ML-r2SCAN+rVV10 predicts that B24H42As2O2Pb (P-1) has an electron density of states mass of 4.5 m_e. ML-r2SCAN+rVV10 predicts that C6H10O5 (P21) has an electron density of states mass of 7.4 m_e. ML-r2SCAN+rVV10 predicts that In₄(Ge₂S₆)₃ (P2₁/c) has an electron density of states mass of 0.46 m_e. ML-r²SCAN gives BaYAgSe3 (Cmcm) an electron density of states mass of 0.79 m_e.